Surrogate-model predictions

monoclinic HfO2, K on Hf's site next to interstitial H; ML-HSE06 (remark: shallow levels aren't counted); position of the -2/-4 level above the VBM: 4.7 eV
wurtzite AlN (space group P63mc), nearest-neighbor pair of interstitial H and substitutional Sb on the Al sublattice; ML-predicted HSE06 (remark: shallow levels aren't counted); ε(0/-1) − E_V: 4.32 eV